Estimated by a model fitted to DFT

With ML-predicted HSE06, we obtain for diffusing Mo interstitials with charge +6 in TiO2 in I41/amd (anatase) an activation energy for migration of 2.42 eV.